Neural-network predictions for materials that may not exist (not simulated directly):

When Fe1 Mg1 Sn1 Ta1 in F-43m, No. 216 is calculated with ML-DFT-r2SCAN, the reflectance (550 nm) is 48.4 %.

We ran ML-r2SCAN and r2SCAN+rVV10 on Ba5 Ra1 Se6 in C2/m, No. 12 and found that its ionic permittivity is 7.3.